Approximate values: calculated results with some random noise added.

In the case of substitutional Sn on the Al or Ga site at the Al0.5Ga0.5As/GaAs(001) heterointerface (sheet concentration of 1.56×10¹⁴ atoms/cm²), the E(solute at interface) − E(solute in bulk Al0.5Ga0.5As) from approximate r2SCAN meta-GGA is 0.01 eV.
The approximate r2SCAN+rVV10 with HSE06 band edges number for the band offset CBM(ZnP2) − CBM(Zr3GeO8) of the tetragonal ZnP2(001)/tetragonal Zr3GeO8(001) interface is -0.57 eV.
The barrier to long-range migration in three dimensions for vacancy-mediated Al diffusion on the Ni sublattice in fluorite-type NiSi2 (No. 225) (remark: In r2SCAN the search met a form with two or more host atoms on other elements' sites, 3.2 eV under the path's top), according to approximate r2SCAN meta-GGA, is about 3.13 eV.
Based on approximate r2SCAN with HSE06 band edges, the electron injection barrier for the RuSb/Ge(110) interface (remark: this method failed its lab check) is estimated at 0.2 eV.
If you need the ΔE_seg per defect for a Σ5(310) grain boundary in Mo with S in hole 1 and S in hole 3, approximate LDA (Quantum ESPRESSO, on a learned potential's structure) gives -2.0 eV.
Going by approximate r2SCAN meta-GGA, the most negative segregation energy for the Pt(Pd) alloy at 650 K should be -0.18 eV.
Here the migration energy along [1 0 0] for B_{i} migration in ordered ferroelectric HfZrO4 (No. 7, charge state +3) is given by approximate r2SCAN meta-GGA as about 1.09 eV.
Applied to a substitutional W impurity at the In site neighboring an In-site vacancy in Ga1 In1 O4 Zn1 (No. 10, modeled as an ordered alloy), approximate HSE06 hybrid DFT gives the (0/+1) defect level above the top of the valence band as 1.54 eV.
With approximate HSE06 hybrid DFT, the binding energy Eb (neutral pair from neutral constituents, energy released on pairing) for a substitutional W impurity at the Mo site neighboring a Mo-site vacancy in 2H-MoS2 (No. 194) is about 0.3 eV.
As for single-layer antimonene on a Ta(111) electrode (remark: the sheet didn't stay whole; this method failed a lab check: a barrier's change between two contacts, against spectra), the hole injection barrier with approximate r2SCAN+rVV10 with HSE06 band edges comes out at 1.38 eV.
Approximate r2SCAN+rVV10 predicts the work of separation (WoS) for the orthorhombic InOF(011)/monoclinic Y2GeO5(10-1) interface to be 1.33 J m-2.
If approximate HSE06 hybrid DFT is used for Cl on C's site next to P on Si's site in 4H-SiC (P63mc), the resulting (+2/+3) defect level above the top of the valence band is 0.1 eV.
Applied to the TiNi/H-terminated diamond(001) interface (remark: this method failed its lab check), approximate r2SCAN with HSE06 band edges gives the hole injection barrier as about 1.98 eV.
The approximate HSE06 hybrid DFT functional places the migration energy along [0 0 1] for Zn_{i} migration in α-quartz SiO2 (No. 154, charge state +2) at about 0.1 eV.
The approximate HSE06 hybrid DFT value of the energy for Ge-site substitution in the second Si0.25Ge0.75 atomic layer with respect to the main interfacial site for Ge on (001)-oriented Si0.25Ge0.75 with Sb occupying Ge or Si lattice sites at the interface (sheet concentration of 1.59×10¹⁴ atoms/cm²) (remark: the alloy is an ordered stand-in) is about 0.04 eV.
Method: approximate r2SCAN+rVV10 with HSE06 band edges; property: band offset VBM(BaCu4S3) − VBM(RbTmO2); structure: Cmcm BaCu4S3(010) on R-3m RbTmO2(10-14) (remark: 4f levels left out); value: about 2.4 eV.
The binding energy Eb (B_{Be}• + V_{O}× → (B_{Be}-V_{O})•, energy released on pairing) for B on Be's site next to a vacancy of O in wurtzite BeO (P63mc) (remark: B_Be–v_O can rearrange into a lower defect), according to approximate HSE06 hybrid DFT, is 0.25 eV.
The (-1/0) defect level above the top of the valence band that approximate HSE06 hybrid DFT assigns to a substitutional La impurity at the Al site neighboring an Al-site vacancy in corundum (Al2O3) (remark: La_Al–v_Al(0) can rearrange into a lower defect; the host may rearrange around La_Al–v_Al(0); La_Al–v_Al can rearrange into a lower defect) is about 1.76 eV.
